Learned estimates of DFT results for possibly hypothetical materials (not first-principles results)

Compound & Symmetry & Case & Theory & Remark & Result \\
\hline
Pd$_5$Al$_{35}$Mn$_3$Hf$_7$Y$_{28}$ & Cm, #8 & - & ML-r2SCAN & - & spin-wave bandwidth 52 meV \\
AlSr$_2$N$_2$F & Pnma, #62 & $\mathrm{O_{N}}$ & ML-DD-RSH-CAM & further charges may be stable & E$_c$ − ε(+1/0) 0.19 eV \\
La$_3$AsS$_3$ & R3c, #161 & - & ML-r²SCAN shifted to the HSE06 gap & - & n (E ∥ c, λ = 589 nm) 3.43 \\
Sr2Pd2Zn & Immm & - & ML-r2SCAN & - & transverse wave speed c$_T$ 1.95 km/s \\
PbPd3O8 & R-3m & at 300 K & ML-r2SCAN & - & κ-weighted median phonon relaxation time 40.5 ps \\
PdZn$_5$Ca$_6$ & Cmmm, #65 & - & ML-r2SCAN & - & optical dielectric constant (imaginary part, 633 nm) 6.1 \\
Ca3Ta6Al10Fe2Au & I4mm & - & ML-r2SCAN & - & visible transmittance T$_{vis}$ at a film thickness of 10 nm 23.2 % \\
Co$_3$Ge$_2$Cl$_8$F$_3$ & Aem2, #39 & - & ML-r²SCAN+U+rVV10 shifted to the HSE06 gap & - & direct absorption onset at α = 10 μm⁻¹ 4.54 eV \\
Mn$_2$Sm$_2$O$_7$ & Fd$\bar{3}$m, #227 & - & ML-r²SCAN and HSE06 & - & birefringence Δn 0.000 \\
Sn$_2$PbO$_5$ & Pmmn, #59 & - & ML-r²SCAN shifted to the HSE06 gap & - & n (E ∥ c, λ = 589 nm) 2.15 \\
iron germanium sulfide & Pn$\bar{3}$, #201 & - & ML-HSE06 & - & n 2.75 \\
Bi$_2$CoK$_7$B$_{15}$O$_{30}$ & R32, #155 & - & ML-r²SCAN shifted to the HSE06 gap & - & ideal PCE at 0.5 μm absorber thickness (direct transitions only) 0.0 % \\
RuSb$_2$O$_6$ & Pnnm, #58 & - & ML-r²SCAN+U & - & volume per atom 12.3 Å³/atom \\
Ni$_4$Ga$_3$Ti$_3$Hf$_2$C$_3$ & P4/mmm, #123 & - & ML-r2SCAN & - & interband imaginary permittivity ε″ at 3 eV 15.3 \\
Ca$_2$Si$_5$N$_8$ & Cc, #9 & - & ML-r2SCAN & - & maximum longitudinal piezoelectric coefficient d$_{33}$* 1.1 pC/N \\
Si$_8$H$_6$F$_3$SbO & P$\bar{1}$, #2 & - & ML-r²SCAN with spin–orbit coupling & - & r2SCAN-calculated gap including spin-orbit effects 2.37 eV \\